Estimates for ideal, clean interfaces

ML-estimated r2SCAN+rVV10 predicts that a LaRh(001)/AlAs(110) junction (remark: this method failed a lab check: work of separation) has a W_sep of 1.99 J/m2.

ML-estimated r2SCAN+rVV10 gives a Rb₂CaH₄(001)/LiF(100) junction a W_sep of 0.14 J/m2.

ML-estimated r2SCAN+rVV10 predicts that an InTe(110)/Mo₂C(101) junction has a W_sep of 2.24 J/m2.

ML-estimated r2SCAN+rVV10 gives a cubic CdSe(110)/HgCdO₂(11-1) junction a W_sep of 0.55 J/m2.

ML-estimated r2SCAN+rVV10 predicts that C2/c Nb2O5(100) on Pbam Ca2SnO4(010) has a W_sep of 1.4 J/m2.

ML-estimated r2SCAN+rVV10 predicts that an Ag(111)/Nb₂O₅(100) junction (remark: this method failed a lab check: work of separation) has a W_sep of 0.75 J/m2.

ML-estimated r2SCAN+rVV10 gives an AlTi₄N₃(0001)/ZnGa₂S₄(100) junction (remark: this method failed a lab check: work of separation) a W_sep of 2.56 J/m2.

ML-estimated r2SCAN+rVV10 predicts that a MgB₂(10-10)/Y₂GeO₅(20-1) junction (remark: this method failed a lab check: work of separation) has a W_sep of 2.4 J/m2.

ML-estimated r2SCAN+rVV10 predicts that a TiB₂(0001)/Ti₈C₅(01-15) junction has a W_sep of 4.51 J/m2.

ML-estimated r2SCAN+rVV10 gives a LiGa(100)/AuSn(10-11) junction a W_sep of 1.77 J/m2.

ML-estimated r2SCAN+rVV10 gives a SrTl(111)/AlGa₃N₄(010) [wurtzite (11-20)] junction (remark: this method failed a lab check: work of separation) a W_sep of 1.34 J/m2.

ML-estimated r2SCAN+rVV10 predicts that Fm-3m Pd(111) on Pm-3m SrTl(110) has a W_sep of 2.94 J/m2.

ML-estimated r2SCAN+rVV10 predicts that a body-centered cubic W(100)/PbSe(111) junction (remark: this method failed a lab check: work of separation) has a W_sep of 2.68 J/m2.

ML-estimated r2SCAN+rVV10 predicts that a NbIr(101)/Bi₂Te₂Se(0001) junction (remark: this method failed a lab check: work of separation) has a W_sep of 1.37 J/m2.

ML-estimated r2SCAN+rVV10 predicts that a Rh(111)/body-centered cubic W(111) junction has a W_sep of 5.51 J/m2.

ML-estimated r2SCAN+rVV10 predicts that a CaTi₂O₄(001)/Ca₂Si(100) junction (remark: this method failed a lab check: work of separation) has a W_sep of 1.34 J/m2.